# Values estimated by a neural network for materials that may not exist

| compound | method | unrelaxed interfacial cleavage energy [J/m2] |
|---|---|---|
| Ni(111) contact to 1L-BiOBr | ML-r²SCAN+rVV10 | 0.53 |
| ZrTe$_{2}$ contact to 1L-GeS | ML-r²SCAN+rVV10 | 0.28 |
| TiC(100) contact to 1L-GaS | ML-r²SCAN+rVV10 | 0.42 |
| TiN(100) contact to 1L-BiOCl | ML-r²SCAN+rVV10 | 0.55 |
| CoSi$_{2}$(111) contact to 1L-phosphorene | ML-r²SCAN+rVV10 | 1.28 |
| TaN(100) contact to 1L-MoSe$_{2}$ | ML-r²SCAN+rVV10 | 1.36 |
| AuAl$_{2}$(111) contact to 1L-MoSSe (Se side down) | ML-r²SCAN+rVV10 | 0.58 |
| Co(10$\bar{1}$0) contact to 1L-WSSe (Se side down) | ML-r²SCAN+rVV10 | 0.93 |
| Cu(110) contact to 1L-MoS$_{2}$ | ML-r²SCAN+rVV10 | 1.13 |
| Zn(0001) contact to 1L-InSe | ML-r²SCAN+rVV10 | 0.35 |
| In(101) contact to 1L-MoSSe (Se side down) | ML-r²SCAN+rVV10 | 0.44 |
| monolayer MoSe2 on PdTe2 | ML-r²SCAN+rVV10 | 0.29 |
| W(100) contact to 1L-WSe$_{2}$ | ML-r²SCAN+rVV10 | 1.60 |
| Ni(100) contact to 1L-PdS$_{2}$ | ML-r²SCAN+rVV10 | 2.70 |
| As(0001) contact to 1L-phosphorene | ML-r²SCAN+rVV10 | 0.31 |
| Ag(111) contact to 1L-α-In$_{2}$Se$_{3}$ (octahedral In down) | ML-r²SCAN+rVV10 | 0.87 |
| monolayer ZrS3 on TiN(100) | ML-r²SCAN+rVV10 | 1.31 |
| monolayer ZrS3 on HfN(100) | ML-r²SCAN+rVV10 | 3.63 |
| Ag(111) contact to 1L-GeS | ML-r²SCAN+rVV10 | 0.81 |
| HfN(100) contact to 1L-WSSe (S side down) | ML-r²SCAN+rVV10 | 1.42 |
| Ta$_{2}$Se contact to 1L-α-In$_{2}$Se$_{3}$ (octahedral In down) | ML-r²SCAN+rVV10 | 0.41 |
| Pt$_{3}$Sn(111) contact to 1L-GeSe | ML-r²SCAN+rVV10 | 1.69 |
| VTe$_{2}$ contact to 1L-GaS | ML-r²SCAN+rVV10 | 0.25 |
| Rh(111) contact to 1L-BiOCl | ML-r²SCAN+rVV10 | 0.57 |
| Td-MoTe$_{2}$ contact to 1L-WSi$_{2}$N$_{4}$ | ML-r²SCAN+rVV10 | 0.27 |
| TaN(110) contact to 1L-GaTe | ML-r²SCAN+rVV10 | 1.56 |
| Ti$_{2}$CCl$_{2}$ contact to 1L-WSSe (S side down) | ML-r²SCAN+rVV10 | 0.29 |
| CoSi$_{2}$(110) contact to 1L-SnSe$_{2}$ | ML-r²SCAN+rVV10 | 3.51 |
| Pd(100) contact to 1L-ZrSe$_{3}$ | ML-r²SCAN+rVV10 | 2.00 |
| Ru(0001) contact to 1L-Sb$_{2}$Te$_{3}$ | ML-r²SCAN+rVV10 | 1.99 |
| CoSi$_{2}$(111) contact to 1L-SnSe | ML-r²SCAN+rVV10 | 0.94 |
| IrO$_{2}$(110) contact to 1L-antimonene | ML-r²SCAN+rVV10 | 2.43 |